Machine-learning estimates for known or invented materials:

compound & symmetry & method & mean linear thermal expansion at 300 K [ppm/K] \\
\hline
Hf$_2$CoN & P6$_3$/mmc, No. 194 & ML-r²SCAN & 7.5 \\